amorphous Co82Nb9Sc9 | ML-r2SCAN (remark: a learned potential made the glass; the modulus is about 15% above a fully relaxed glass's) | Young's modulus of elasticity 140 GPa
monoclinic GaZnCa2P3N8 (C2/c, #15) | ML-r2SCAN (remark: without LO-TO splitting) | highest Γ-point phonon frequency 1118 cm-1
Mn4SnTe8 (R-3m), (0001) surface | ML-r2SCAN | work function 4.50 eV
triclinic YKGe2Br8 (P-1, #2) | ML-r2SCAN+rVV10 | electron band mass 0.96 mₑ
amorphous Si0.87B0.07Ge0.06Ox | ML-r2SCAN with HSE06's shift (remark: a learned potential made the glass; this method failed a lab check) | predicted Tauc-plot optical bandgap 6.96 eV
monoclinic AlTaBa2O6 (Cc, #9) | ML-r2SCAN | formation energy -3.28 eV/atom
amorphous B0.34Si0.3In0.26Ga0.1O1.65 | ML-r2SCAN (remark: a learned potential made the glass) | low-frequency dielectric constant 7.17
monoclinic Cu2GeS3(010) deposited on hexagonal LaZn5(10-10) | ML-r2SCAN+rVV10 (remark: this method failed a lab check) | W_sep 2.01 J/m²
YSc3Ni20Ge12 (Pnma) | ML-r2SCAN | shear modulus 62 GPa
monoclinic LaAg2SbSe4 (P2_1/m, #11), (121) surface | ML-r2SCAN | ionisation energy 4.97 eV
tetragonal Mo3B2(201) deposited on chalcopyrite AgInTe2(001) | ML-r2SCAN+rVV10 (remark: this method failed a lab check) | W_sep 1.95 J/m²
tetragonal Zn2Cu4TiMg (P4/mmm, #123) | ML-r2SCAN | bulk elastic modulus 123 GPa
In0.25Al0.125Ga0.625As–GaAs heterointerface, (001) orientation, at the in-plane lattice constant of In0.25Al0.75As | ML-HSE06 + SOC (remark: this method failed a lab check) | valence band step from the second layer to the first layer -0.13 eV
cubic TiRu(110) deposited on cubic Si(100), fit 3 | ML-r2SCAN+rVV10 (remark: this method failed a lab check) | W_sep 3.52 J/m²
monoclinic NiH36C24N6O12 (C2, #5) | ML-r2SCANh | high-frequency dielectric constant 2.51
InIr on amorphous HfO2 | ML-r2SCAN (remark: a learned potential made the glass; this method failed a lab check) | effective work function of the metal on the dielectric 4.05 eV
triclinic Co3Cr2PaH2 (P-1, #2), vacancy-mediated hydrogen self-diffusion, path: the easiest | ML-r2SCAN on a learned potential's paths | diffusion barrier 0.97 eV
rhombohedral W3Zr2Sr2S3O24 (R3c, #161) | ML-r2SCAN | static k value 11.8
rhombohedral Th3SmN4 (R-3m, #166) | ML-r2SCAN | plasma frequency 4.94 eV
trigonal SnGaPd4La2 (P-3m1, #164) | ML-r2SCAN | formation energy -0.87 eV/atom
tetragonal GaNaGeTe4 (I-4, #82), (123) surface | ML-r2SCAN+rVV10 | surface energy γ 0.39 J/m²
P-6m2 InSe(0001) on P63/mmc WS2(0001) | ML-r2SCAN+rVV10 with HSE06 band edges | valence band step from the substrate to the film -0.18 eV
monoclinic In6NbTi5 (C2/m, #12) | ML-HSE06 | predicted E_g 0.00 eV
LaSi contact to InGaAs2(001) | ML-r2SCAN with HSE06 band edges (remark: this method failed a lab check) | Schottky barrier height for electrons -0.38 eV
tetragonal Cu2ZrBa3As8 (P4/mmm, #123) | ML-r2SCAN+rVV10 | formation energy -0.81 eV/atom
triclinic Sn4AgCuBaO2F10 (P-1, #2) | ML-r2SCAN | high-frequency dielectric constant ε_∞ (r2SCAN) 3.58
monolayer ZrSe3 on Pb(110) | ML-r2SCAN+rVV10 with HSE06 band edges (remark: this method failed a lab check) | Schottky barrier height for electrons 0.38 eV
ML SnSe2/NbS2 | ML-r2SCAN+rVV10 with HSE06 band edges (remark: this method failed a lab check) | Schottky barrier height for electrons 0.98 eV
Lu3Si5 contact to diamond(110) | ML-r2SCAN with HSE06 band edges (remark: this method failed a lab check) | Schottky barrier height for electrons 4.30 eV
cubic ScPd3(100) on rhombohedral InSe(0001) | ML-r2SCAN+rVV10 with HSE06 band edges (remark: this method failed a lab check) | Schottky barrier height for electrons 0.26 eV
Ge5Si11 (P1), As on Ge's site, in the growth that favours it most | ML-r2SCAN with HSE06 band edges (remark: further charges may be stable) | formation energy for E_F in the middle of the band gap 0.45 eV
orthorhombic Sc2GeSe (Cmcm, #63) | ML-r2SCAN+rVV10 | bulk elastic modulus 90 GPa